Estimates for ideal, clean interfaces

ML-estimated r2SCAN+rVV10 run on film of α-Li₃N(101̄0) on cubic CuCl(110) finished: ideal work of separation (W_sep) = 0.45 J m⁻²
ML-estimated r2SCAN+rVV10 run on film of orthorhombic Sr₂Ge(100) on orthorhombic AlGaN₂(010) [wurtzite (10-10)] finished: ideal work of separation (W_sep) = 1.59 J m⁻²
ML-estimated r2SCAN+rVV10 run on film of NaTl-type LiGa(110) on monoclinic Ta₂Se₃(101̄) finished: ideal work of separation (W_sep) = 0.63 J m⁻²
ML-estimated r2SCAN+rVV10 run on P-3m1 CaI2(0001) on Fm-3m CaF2(111) finished: ideal work of separation (W_sep) = 0.19 J m⁻²
ML-estimated r2SCAN+rVV10 run on Sn(100)/KTaO₃(110) stack (remark: this method failed a lab check: a work of adhesion's change between two substrates) finished: separation work = 0.56 J m⁻²
ML-estimated r2SCAN+rVV10 run on film of α-Ta(110) on cubic ZrRu(100) finished: ideal work of separation (W_sep) = 5.4 J m⁻²
ML-estimated r2SCAN+rVV10 run on Fm-3m Ir2P(110) on Cmcm YGe(001) finished: ideal work of separation (W_sep) = 2.74 J m⁻²
ML-estimated r2SCAN+rVV10 run on film of bcc Li(111) on hexagonal Hf(0001) finished: ideal work of separation (W_sep) = 1.84 J m⁻²
ML-estimated r2SCAN+rVV10 run on film of monoclinic NbTe₂(201̄) on cubic YNiBi(110) (remark: this method failed a lab check: work of separation) finished: ideal work of separation (W_sep) = 0.95 J m⁻²
ML-estimated r2SCAN+rVV10 run on film of tetragonal CuMnAs(100) on rhombohedral NaRhO₂(101̄4) (remark: this method failed a lab check: work of separation) finished: ideal work of separation (W_sep) = 2.22 J m⁻²
ML-estimated r2SCAN+rVV10 run on film of cubic ScPt(110) on cubic ZrN(100) finished: ideal work of separation (W_sep) = 2.48 J m⁻²
ML-estimated r2SCAN+rVV10 run on film of tetragonal Hf₂Si(211) on hexagonal NbN(101̄2) finished: ideal work of separation (W_sep) = 4.15 J m⁻²
ML-estimated r2SCAN+rVV10 run on film of tetragonal CoPt(100) on tetragonal Mo₅Ge₃(101) finished: ideal work of separation (W_sep) = 4.07 J m⁻²
ML-estimated r2SCAN+rVV10 run on film of tetragonal SrGa₄(112) on cubic LaMg(100) finished: ideal work of separation (W_sep) = 1.81 J m⁻²
ML-estimated r2SCAN+rVV10 run on film of δ-UO₃(110) on cubic MgAl₂O₄(100) finished: ideal work of separation (W_sep) = 2.12 J m⁻²
ML-estimated r2SCAN+rVV10 run on film of cubic LaRu₂(100) on hexagonal WS₂(0001) (remark: this method failed a lab check: work of separation) finished: ideal work of separation (W_sep) = 1.4 J m⁻²
ML-estimated r2SCAN+rVV10 run on I41/amd LuVO4(100) on Fm-3m HfO2(111) finished: ideal work of separation (W_sep) = 1.3 J m⁻²
ML-estimated r2SCAN+rVV10 run on film of orthorhombic PtSi(101) on hexagonal Zr₅Si₃(0001) finished: ideal work of separation (W_sep) = 3.59 J m⁻²
ML-estimated r2SCAN+rVV10 run on film of tetragonal MoO₂(101) on orthorhombic Ti₃B₄(001) finished: ideal work of separation (W_sep) = 3.25 J m⁻²
ML-estimated r2SCAN+rVV10 run on film of hexagonal HfB₂(101̄1) on PbFCl-type LaSF(001) (remark: this method failed a lab check: work of separation) finished: ideal work of separation (W_sep) = 1.42 J m⁻²
ML-estimated r2SCAN+rVV10 run on film of rhombohedral KErS₂(0001) on rhombohedral MgAl₂Se₄(0001) finished: ideal work of separation (W_sep) = 0.21 J m⁻²
ML-estimated r2SCAN+rVV10 run on Ca(111)/TiAl-terminated Ti₃AlC(111) stack (remark: this method has passed no lab check, and failed one on pairs that react) finished: separation work = 2.03 J m⁻²
ML-estimated r2SCAN+rVV10 run on P6/mmm LaZn5(10-10) on Fm-3m HoN(100) (remark: this method failed a lab check: work of separation) finished: ideal work of separation (W_sep) = 1.67 J m⁻²
ML-estimated r2SCAN+rVV10 run on film of fluorite-type DyH₂(110) on B2 TiTc(110) finished: ideal work of separation (W_sep) = 2.37 J m⁻²
ML-estimated r2SCAN+rVV10 run on film of orthorhombic NiSi(001) on antifluorite Ir₂P(111) finished: ideal work of separation (W_sep) = 3.47 J m⁻²
ML-estimated r2SCAN+rVV10 run on P63/mmc Ti2InN(0001) on Pnma Ni2Ge(001) finished: ideal work of separation (W_sep) = 5.08 J m⁻²
ML-estimated r2SCAN+rVV10 run on Fm-3m BaO(100) on Fm-3m ZrO2(110) finished: ideal work of separation (W_sep) = 1.44 J m⁻²
ML-estimated r2SCAN+rVV10 run on Fm-3m Pt(110) on Pbam Bi2Al4O9(010) (remark: this method failed a lab check: work of separation) finished: ideal work of separation (W_sep) = 1.11 J m⁻²
ML-estimated r2SCAN+rVV10 run on Pm-3m ScPt3(110) on I4mm BaSrTi2O6(100) [perovskite (110)] (remark: this method failed a lab check: work of separation) finished: ideal work of separation (W_sep) = 1.73 J m⁻²
ML-estimated r2SCAN+rVV10 run on film of rock-salt TbAs(100) on orthorhombic VB(010) finished: ideal work of separation (W_sep) = 2.99 J m⁻²
ML-estimated r2SCAN+rVV10 run on film of orthorhombic Ag₃PS₄(100) on α-ThSiO₄(100) finished: ideal work of separation (W_sep) = 0.75 J m⁻²
ML-estimated r2SCAN+rVV10 run on P-31m Ta2N(10-10) on Cmc21 WP2(010) finished: ideal work of separation (W_sep) = 3.04 J m⁻²